Neural-network predictions for materials that may not exist.

* hexagonal As3 Mn1 Pa1 (0001) surface in P$\bar{6}$m2: ML-r2SCAN+rVV10 tensile surface stress averaged over directions 0.52 N/m
* orthorhombic Ge1 Mg1 Sr1 in Pnma: ML-r2SCAN shifted to the HSE06 gap refractive index at 589 nm (along c) 4.88
* Ni2GeO5 in P-1: ML-r2SCAN+U largest atomic moment 1.49 μB
* triclinic C$_{14}$H$_{16}$AuS$_{6}$ in P$\bar{1}$: ML-r2SCAN+rVV10 states at Fermi level with spin-orbit coupling 0.088 per eV per atom
* rhombohedral B6 Se10 Sn1 in R$\bar{3}$m: ML-r2SCAN+rVV10 estimated band gap with spin-orbit coupling 1.14 eV
* orthorhombic As1 Ge2 Y1 in Cmcm: ML-r²SCAN longitudinal sound speed 4.65 km/s
* rhombohedral Ag3 Cs1 Na2 Sb2 in R$\bar{3}$m: ML-r2SCAN+rVV10 shifted to the HSE06 gap direct absorption at 589 nm 28.0 per μm
* CuZn4Se5 in I-4m2, (1110) surface: ML-r²SCAN tensile surface stress averaged over directions 0.31 N/m